Estimates, from a fitted model

Columns: ML-estimated bandgap [electron volts]; ML-estimated bulk modulus [gigapascals]; ML-estimated optical dielectric constant; ML-estimated highest Raman-active frequency [cm⁻¹]
Al0.6432In0.0268Se2: 1.81 19.3 6.5 405
Zn0.4H1.6: 6.69 10.2 2.97 2563
ZrRhSe3: 0.62 65 15.4 255
Ba3Tb2(PO4)4 [Pbcn]: 6.74 78 2.99 1116
EuBaGeSe4: 2.06 32.9 5.7 273
PrSc0.95Fe0.05O3: 3.70 178 4.35 661
Tl2NaTiCl6 [Fm-3m]: 1.92 18.3 3.71 342
NaTbSb2S6: 1.59 36.1 7.7 358
Ga2Si0.9Sn0.1PbS6: 2.67 36.6 6.3 585
Ca3Pr2B4O12: 6.05 113 3.23 1314
Sr0.85Ca0.15Bi4O7: 2.89 49.1 5.4 653
ordered GdDy3Se1.5S4.5: 2.02 74 6.8 314
In0.08Ga0.92Sb: 0.64 55 14.7 227
Si0.13Ge0.87: 0.83 77 15.1 400
AgCd1.8Hg0.2GaTe4: 1.07 40.2 8.1 196
Er2TiO5: 3.88 145 3.96 788
SrCuBiS3: 1.29 48.5 8.5 296
SrIr4In2Si0.05Ge3.95 [I-42m]: 0.23 143 22.7 330
BaNa0.1Li1.9SnS4: 3.08 36.9 4.60 421
Cs2RbScO6: 4.21 37.4 2.88 873
Cs4BiSb3S6.95Se0.05: 1.58 18.1 5.7 349
Au0.1Fe0.9Br3: 1.69 13.7 5.2 289
InI2.75Br0.25: 2.43 13.4 5.0 187
NaAl3P2S10: 3.43 24.9 4.35 645
CsGa5Cd2Hg2S12: 2.76 37.1 5.3 405
Ge3Sb3Rh: 0.49 83 28.6 254
La3Ho9Al2HgS22: 2.42 76 6.5 425
Co4SiV4H12S22: 1.53 28.4 5.7 1592
Eu3Ru5O12: 0.69 184 8.3 672
Si2Ru: 0.83 199 19.6 488
Cs3Nb9(IrO8)4: 1.96 89 5.0 920
Te0.89Se0.11: 0.49 20.2 23.3 165